{"formula": "Zn2CuCa", "sg": "F-43m, #216", "xc": "ML-r2SCAN", "Poisson's ratio": 0.38}
{"formula": "Hf3U", "sg": "Pm-3m, #221", "xc": "ML-r2SCAN", "Poisson's ratio": 0.27}
{"formula": "BeFe6Se4", "sg": "Amm2, #38", "xc": "ML-r2SCAN", "Poisson's ratio": 0.25}
{"formula": "Ag6Cu2Zr2La3", "sg": "Pmc2_1, #26", "xc": "ML-r2SCAN", "Poisson's ratio": 0.37}
{"formula": "AlF3 (aluminum fluoride)", "sg": "P-3c1, #165", "xc": "ML-r2SCAN", "Poisson's ratio": 0.12}
{"formula": "TlKRb2Br4", "sg": "P2/m, #10", "xc": "ML-r2SCAN+rVV10", "Poisson's ratio": 0.31}
{"formula": "Ca9ReO9", "sg": "P4/mmm", "xc": "ML-r2SCAN", "Poisson's ratio": 0.22}
{"formula": "CuGaCr2Na3O7", "sg": "C2/m, #12", "xc": "ML-r2SCAN+U", "Poisson's ratio": 0.25}
{"formula": "S4MgSb", "sg": "P4/mcc", "xc": "ML-r2SCAN", "Poisson's ratio": 0.28}
{"formula": "W7FeLa3", "sg": "Cmcm, #63", "xc": "ML-r2SCAN", "Poisson's ratio": 0.34}
{"formula": "InHo4Ca5", "sg": "C2/m, #12", "xc": "ML-r2SCAN", "Poisson's ratio": 0.23}
{"formula": "Cu3Co8MnSc6Hf3", "sg": "P-3, #147", "xc": "ML-r2SCAN", "Poisson's ratio": 0.32}
{"formula": "GaMg4Ca5", "sg": "P-6m2, #187", "xc": "ML-r2SCAN", "Poisson's ratio": 0.27}
{"formula": "Sn3Ru2Ca2", "sg": "C2/m, #12", "xc": "ML-r2SCAN", "Poisson's ratio": 0.28}
{"formula": "MnIr6", "sg": "Fm-3m", "xc": "ML-r2SCAN", "Poisson's ratio": 0.24}
{"formula": "Hf4ScLa3", "sg": "I4/mmm, #139", "xc": "ML-r2SCAN", "Poisson's ratio": 0.26}